Surrogate-model predictions

* P63/mmc Ti3Al(0001) on Fm-3m Ar(111): ML-predicted r²SCAN+rVV10 (remark: this method failed a lab check: work of separation) work of separation W_sep 0.1 J/m²
* TmIn3(100)/TiH2(112) interface: ML-predicted r²SCAN+rVV10 work of separation W_sep 2 J/m²
* WC(10-11)/TaN(10-11) (P-6m2) interface: ML-predicted r²SCAN+rVV10 work of separation W_sep 6.7 J/m²
* Ta-terminated Ta2N(10−11) covered by Pd(111): ML-predicted r²SCAN+rVV10 (remark: this method has passed no lab check, and failed one on pairs that react) work of separation W_sep 5.2 J/m²
* trigonal La2O3(01-11)/triclinic HfZrO4(001) [baddeleyite (001)] interface: ML-predicted r²SCAN+rVV10 work of separation W_sep 2 J/m²
* Ni2B(101) covered by CuAu(101): ML-predicted r²SCAN+rVV10 (remark: this method has passed no lab check, and failed one on pairs that react) work of separation W_sep 3.3 J/m²
* Ni2Ge(001)/KAlF4(001) interface: ML-predicted r²SCAN+rVV10 (remark: this method failed a lab check: work of separation) work of separation W_sep 0.2 J/m²
* Ca2PI(0001)/LiBr(110) interface: ML-predicted r²SCAN+rVV10 work of separation W_sep 0.2 J/m²